Predictions of a model fitted to DFT for possibly hypothetical materials (not first-principles results).

ML-r²SCAN+rVV10 run on PbF2 (110)/Pd2Si (11-21) junction finished: shortest distance across the interface = 1.70 Å
ML-r²SCAN+rVV10 run on C2/m SrBi2O4(100) on I-43d Th3P4(100) finished: shortest distance across the interface = 2.33 Å
ML-r²SCAN+rVV10 run on Y2Ge2O7 (100)/orthorhombic SrZrO3 (010) junction finished: shortest distance across the interface = 1.97 Å
ML-r²SCAN+rVV10 run on YB4 (110)/Si3Ge (112) [diamond structure (110)] junction finished: shortest distance across the interface = 2.03 Å
ML-r²SCAN+rVV10 run on Ti5Si4 (001)/MoB2 (10-11) junction finished: shortest distance across the interface = 2.07 Å
ML-r²SCAN+rVV10 run on Fm-3m LaH2(111) on Fm-3m SrO(100) finished: shortest distance across the interface = 2.40 Å
ML-r²SCAN+rVV10 run on Os (0001)/NbAs (001) junction finished: shortest distance across the interface = 2.63 Å
ML-r²SCAN+rVV10 run on RuGa2 (001)/SnO2 (110) junction finished: shortest distance across the interface = 1.94 Å
ML-r²SCAN+rVV10 run on MgGeP2 (100)/CoAsS (010) junction finished: shortest distance across the interface = 2.20 Å
ML-r²SCAN+rVV10 run on Pnnm CaCl2(110) on P63/mmc InGaO3(11-20) finished: shortest distance across the interface = 2.24 Å
ML-r²SCAN+rVV10 run on AlInP2 (001) [zincblende (100)]/Y2Si2O7 (110) junction finished: shortest distance across the interface = 2.21 Å
ML-r²SCAN+rVV10 run on AlP (110)/CaBr2 (110) junction, lattice match 2 finished: shortest distance across the interface = 2.42 Å